Compound & Space group & System & Method & Formation enthalpy [eV] \\
\hline
MgPt$_6$Al & Fm$\bar{3}$m & neutral platinum vacancy, Pt-rich limit & ML-r²SCAN & 1.47 \\
Nb5Ru4Ge4 & I4/m & neutral Nb vacancy, Nb-rich & ML-r²SCAN & 2.33 \\
ordered Zr$_{0.5}$Ti$_{0.5}$N & P4/mmm & neutral zirconium vacancy, Zr-rich limit & ML-r²SCAN & 2.78 \\
SrTiN$_2$ & Cmc2$_1$ & neutral nitrogen vacancy, N-rich limit & ML-r²SCAN & 3.43 \\
Ba$_3$Al$_2$N$_4$ & Pnna & neutral nitrogen vacancy, N-rich limit & ML-r²SCAN+rVV10 & 3.64 \\
Cd3BeSe4 & P-43m & neutral Se vacancy, Se-rich & ML-r²SCAN+rVV10 & 2.66 \\
Ti$_3$IrO$_8$ & Immm & neutral oxygen vacancy, O-rich limit & ML-r²SCAN & 3.29 \\
Ag$_2$MgGeTe$_4$ & I$\bar{4}$2m & neutral tellurium vacancy, Te-rich limit & ML-r²SCAN+rVV10 & 1.76 \\
SrNbWO$_6$ & Pnma & neutral oxygen vacancy, O-rich limit & ML-r²SCAN & 5.49 \\
C$_{10}$H$_6$O$_4$ & Fdd2 & neutral oxygen vacancy, O-rich limit & ML-r²SCAN+rVV10 & 2.93 \\
MnGeN2 & Pna21 & neutral N vacancy, N-rich & ML-r²SCAN & 2.66 \\
Pd2Cu5Ag & I4/mmm & neutral Ag vacancy, Ag-rich & ML-r²SCAN & 1.08 \\
YSc3Se6 & R3 & neutral Se vacancy, Se-rich & ML-r²SCAN+rVV10 & 4.24 \\
Ag$_2$S$_2$O$_7$ & P$\bar{1}$ & neutral oxygen vacancy, O-rich limit & ML-r²SCAN & 1.80 \\
InZr$_2$N$_2$ & R3m & neutral indium vacancy, In-rich limit & ML-r²SCAN & 1.26 \\
ordered In$_{0.5}$Al$_{0.5}$P & P$\bar{4}$2c & neutral phosphorus vacancy, P-rich limit & ML-r²SCAN & 3.70 \\
Sc$_5$W$_4$C$_6$ & C2/m & neutral carbon vacancy, C-rich limit & ML-r²SCAN & 1.69 \\
Al2BiP & Pm & neutral Al vacancy, Al-rich & ML-r²SCAN & 2.16 \\
Co$_{21}$Cu$_6$Al$_{25}$Si$_2$ & Pmmm & neutral cobalt vacancy, Co-rich limit & ML-r²SCAN & 0.48 \\
Ti$_3$LaAu$_8$ & R3m & neutral titanium vacancy, Ti-rich limit & ML-r²SCAN & 1.29 \\
KNa$_2$AlGa$_2$C$_3$ & P4/nmm & neutral sodium vacancy, Na-rich limit & ML-r²SCAN & 0.78 \\
FeIrAl$_2$ & Fm$\bar{3}$m & neutral iron vacancy, Fe-rich limit & ML-r²SCAN & 0.05 \\
BaInF5 & P212121 & neutral Ba vacancy, Ba-rich & ML-r²SCAN & 15.18 \\
YGa$_6$NiIr$_2$Rh$_2$ & Cm & neutral yttrium vacancy, Y-rich limit & ML-r²SCAN & 3.67 \\
ZnCN$_2$ & I$\bar{4}$2d & neutral carbon vacancy, C-rich limit & ML-r²SCAN & 3.12 \\
Sc7PS7 & F-43m & neutral S vacancy, S-rich & ML-r²SCAN & 4.56 \\
Rb2CrO4 & Pnma & neutral Rb vacancy, Rb-rich & ML-r²SCAN & 5.53 \\
Rb$_2$Au$_2$P$_2$S$_6$ & C2/m & neutral sulfur vacancy, S-rich limit & ML-HSE06+D3 & 1.26 \\
CrMoO$_3$ & P2$_1$/m & neutral oxygen vacancy, O-rich limit & ML-r²SCAN+U & 5.09 \\
AlRe4O12 & P21/c & neutral O vacancy, O-rich & ML-r²SCAN & 4.16 \\
La2TiVO6 & P21/c & neutral O vacancy, O-rich & ML-r²SCAN & 6.33 \\
Ba$_2$Sc$_2$Se$_5$ & Pnma & neutral selenium vacancy, Se-rich limit & ML-HSE & 3.91 \\